Rough figures, taken from calculations and perturbed at random

| compound | system | functional | remark | result |
|---|---|---|---|---|
| Y2O3 | Zn on interstitial sites in the 0 charge state, bixbyite | approximate r2SCAN | In r2SCAN a form with the displaced host atom further from the guest, or the host further rearranged, lies up to 0.4 eV below the lowest compact form | migration barrier (in all three dimensions) 0.83 eV |
| ZrSiO4 | Ru_i with charge +2, zircon-type | approximate r2SCAN | At the highest saddle the closed shell isn't the lowest electronic state; If the spin changes on the way, to 2 unpaired electrons, the barrier in r2SCAN could be as low as 1.82 eV; If the spin changes on the way, to 2 unpaired electrons, the barrier in HSE06 could be as low as 1.93 eV | long-range migration barrier (along [0 0 1]) 1.85 eV |
| zinc-blende BAs | Au in interstitial configuration with charge +1 | approximate r2SCAN | - | energy barrier for diffusion (excluding formation) (in all three dimensions) 0.92 eV |